Task: estimate the ML-HSE06 result for CdO₆PbTe in P312, trigonal.
Answer: estimated band gap 2.00 eV

Task: estimate the ML-r²SCAN+rVV10 result for orthorhombic Ge₂ON₂(100) grown on rhombohedral CaGa₂As₂(11-20) (remark: this method failed a lab check).
Answer: work of separation 2.20 J/m²

Q: What does ML-HSE06 on a learned potential's paths give for oxygen vacancy hopping in Mn₅O₁₂Si₃ in C2/c, monoclinic (ion charge: 2, path: the easiest)?
A: The migration barrier is 0.75 eV.

Q: What does ML-r²SCAN+U and HSE06 give for MoO₉Sr₃Zr₂ in C2/m, monoclinic?
A: The electronic permittivity is 4.48.

Task: estimate the ML-r²SCAN result for Co–Zr–Fe–B metallic glass (37 at.% Co, 24 at.% Zr, 9 at.% Fe and 30 at.% B) (remark: a learned potential made the glass; the modulus is about 15% above a fully relaxed glass's).
Answer: Young's modulus 169 GPa

Q: What does ML-r²SCAN give for Al with Fe in solid solution (550 K)?
A: The free energy of segregation to grain boundaries is -0.35 eV.

Task: estimate the ML-r²SCAN+rVV10 result for the (100) surface of B2Sb3P3S6 in P2/m.
Answer: surface energy 0.16 J/m²

Task: estimate the ML-r²SCAN result for Ag₄Na₈O₃Si₆₄ in P-3m1, trigonal.
Answer: estimated band gap 0.31 eV

Q: What does ML-r²SCAN give for a neutral arsenic vacancy (V_As) in As₂La₃Te in C2/m, monoclinic (As-rich growth conditions)?
A: The formation energy is 4.35 eV.

Task: estimate the ML-r²SCAN with HSE06 band edges result for an oxygen vacancy (V_O) in gallium oxide in P-42₁c, tetragonal (under the most favorable growth conditions for the defect) (remark: further charges may be stable).
Answer: formation energy with Fermi level in mid gap -0.29 eV

Task: estimate the ML-r²SCAN result for cadmium metaborate in Ama2, orthorhombic (temperature: 300).
Answer: mean lattice thermal conductivity with one isotope of each element at 300 K by the Boltzmann equation in r2SCAN 8.6 W/(m K)

Q: What does ML-r²SCAN+rVV10 with HSE06 band edges give for F-43m InAs(110) on I-42d AgGaTe2(101)?
A: The valence offset (film less substrate) is 0.01 eV.